Machine-learning estimates for real and hypothetical materials (not calculations).

1. Pd(001) on NbO(110) (niobium monoxide structure): ML-r2SCAN+rVV10 (remark: this method failed a lab check) separation work 3.7 J/m2